Approximate values from a learned model for real and hypothetical materials (not simulated directly)

Calculations on C10 Nb6 Sc3 W3 in Cm with ML-DFT-r2SCAN yield a ΔHf of -0.6 eV/atom.

Calculations on the (0001) surface of K4BeP2 in R-3m with ML-DFT-r2SCAN yield a γ_surf of 0.2 J/m^2.

Calculations on an Ac2 Ba1 O4(101) slab in Pnma (from the bulk band edges) with ML-DFT-r2SCAN yield an IP of 4.2 eV.

With ML-DFT-r2SCAN, we obtain for an isolated Cu impurity in tin in Fd-3m a dissolution energy from the elemental solute of 1.3 eV.

With ML-DFT-r2SCAN, we obtain for the (100) surface of YZnSn2 in P4/mmm a WF of 4.0 eV.

Calculations on Al6 Be3 O18 Sc4 in P2_1/m with ML-DFT-HSE06 yield a ΔHf of -3.3 eV/atom.

With ML-r2SCAN+U, we obtain for a Mg5 O10 Ti1 Y2(110) slab in Pnma an IP of 5.5 eV.

Calculations on crystalline Pt/SiO2 with ML-DFT-r2SCAN (remark: a learned potential made the glass) yield an unrelaxed work of separation of 0.4 J/m^2.

With ML-DFT-r2SCAN, we obtain for Ba1 Np1 O6 Ta1 in Pna2_1 an ε∞ of 4.7.

Calculations on a scheelite-type calcium selenate(211) slab with ML-DFT-r2SCAN yield a γ_surf of 0.6 J/m^2.

Calculations on an Ag3 Al2 Ge2 Hf2 La5(311) slab in F-43m with ML-DFT-r2SCAN yield a γ_surf of 1.1 J/m^2.

Calculations on Ag1 Ca2 F13 Ga1 K1 Na4 in P3m1 with ML-DFT-r2SCAN (remark: without LO-TO splitting) yield a top zone-centre optical mode of 513 1/cm.